Estimates for ideal, clean interfaces

## cubic Na(110) on top of trigonal Nd2O2Se(0001)
ML-r2SCAN+rVV10 results
remark: this method failed a lab check: work of separation
work of separation: 0.53 J/m²

## tetragonal Mo2B(001) on top of cubic PdGa(100)
ML-r2SCAN+rVV10 results
work of separation: 3.65 J/m²

## cubic Ir3Ge7(100) on top of cubic Li3NbO4(100)
ML-r2SCAN+rVV10 results
remark: this method failed a lab check: work of separation
work of separation: 0.78 J/m²

## cubic ScRh3(110) on top of rhombohedral Sr3V2O8(0001)
ML-r2SCAN+rVV10 results
remark: this method failed a lab check: work of separation
work of separation: 1.26 J/m²

## cubic Cu(111) on top of orthorhombic Cu2SnTe3(010)
ML-r2SCAN+rVV10 results
work of separation: 1.31 J/m²

## cubic LuPd(100) on top of rhombohedral PtCoO2(01-12)
ML-r2SCAN+rVV10 results
work of separation: 3.95 J/m²

## cubic ErMg(111) on top of cubic CaTe(100)
ML-r2SCAN+rVV10 results
remark: this method failed a lab check: work of separation
work of separation: 0.99 J/m²

## W(110) [Im-3m] on top of cubic ScAuSn(110)
ML-r2SCAN+rVV10 results
remark: this method failed a lab check: work of separation
work of separation: 3.91 J/m²

## hexagonal MoP(10-11) on top of rhombohedral KLaTe2(0001)
ML-r2SCAN+rVV10 results
remark: this method failed a lab check: work of separation
work of separation: 0.33 J/m²

## rhombohedral KPrO2(10-14) on top of tetragonal SrZnF4(112)
ML-r2SCAN+rVV10 results
work of separation: 0.98 J/m²

## P63/mmc Co(10-11) on R-3c Ti2O3(0001)
ML-r2SCAN+rVV10 results
work of separation: 2.58 J/m²

## P-31c Ti6O(0001) on Fm-3m Co(110)
ML-r2SCAN+rVV10 results
work of separation: 5.54 J/m²

## orthorhombic V6Si5(110) on top of monoclinic SnNb2O6(001)
ML-r2SCAN+rVV10 results
remark: this method failed a lab check: work of separation
work of separation: 1.73 J/m²

## hexagonal ScTe(10-10) on top of cubic Ca(111)
ML-r2SCAN+rVV10 results
work of separation: 0.92 J/m²

## R32 Ni3S2(01-12) on Fd-3m Mg2GeO4(110)
ML-r2SCAN+rVV10 results
remark: this method failed a lab check: work of separation
work of separation: 1.74 J/m²

## tetragonal CuAu(110) on top of tetragonal YVO4(110)
ML-r2SCAN+rVV10 results
remark: this method failed a lab check: work of separation
work of separation: 0.77 J/m²

## hexagonal BN(0001) on top of hexagonal GaS(0001)
ML-r2SCAN+rVV10 results
work of separation: 0.32 J/m²

## hexagonal AlB2(0001) on top of cubic ZrB12(111)
ML-r2SCAN+rVV10 results
work of separation: 4.84 J/m²

## tetragonal NbRu(101) on top of rhombohedral Y2C(0001)
ML-r2SCAN+rVV10 results
work of separation: 3 J/m²

## cubic LaSn3(100) on top of cubic ThN(100)
ML-r2SCAN+rVV10 results
work of separation: 1.74 J/m²

## cubic SrPd2(100) on top of cubic Ni3Ge(100)
ML-r2SCAN+rVV10 results
work of separation: 3.1 J/m²

## cubic AlSb(110) on top of rhombohedral KPrO2(10-14)
ML-r2SCAN+rVV10 results
work of separation: 0.57 J/m²

## I-42d MgGeP2(110) on Cmc21 Bi2SiO5(110)
ML-r2SCAN+rVV10 results
work of separation: 1.44 J/m²

## cubic TiRu(111) on top of hexagonal Os(0001)
ML-r2SCAN+rVV10 results
work of separation: 4.98 J/m²

## tetragonal TiAlN2(001) [rock salt (100)] on top of monoclinic Ir4Si5(001)
ML-r2SCAN+rVV10 results
work of separation: 2.66 J/m²

## P-3m1 SiTe2(0001) on F-43m AgI(100)
ML-r2SCAN+rVV10 results
remark: this method failed a lab check: work of separation
work of separation: 0.3 J/m²

## cubic NbN(100) on top of rhombohedral Tl2O(0001)
ML-r2SCAN+rVV10 results
remark: this method failed a lab check: work of separation
work of separation: 0.9 J/m²

## tetragonal Ba2Nb5O9(001) on top of hexagonal C(0001)
ML-r2SCAN+rVV10 results
work of separation: 0.99 J/m²

## cubic CoSi2(111) on top of monoclinic In2Ge2O7(010)
ML-r2SCAN+rVV10 results
remark: this method failed a lab check: work of separation
work of separation: 1.93 J/m²

## cubic PtAl(111) on top of cubic C(111)
ML-r2SCAN+rVV10 results
remark: this method failed a lab check: work of separation
work of separation: 3.93 J/m²

## tetragonal W2B(001) on top of cubic Rh(100)
ML-r2SCAN+rVV10 results
work of separation: 6.86 J/m²

## cubic Co2MnGa(100) on top of cubic SnF3(100)
ML-r2SCAN+rVV10 results
remark: this method failed a lab check: work of separation
work of separation: 1.3 J/m²